{"formula": "triclinic Tl2SiS3", "sg": "P-1", "xc": "ML-DFT-HSE06", "predicted energy gap [eV]": 2.7}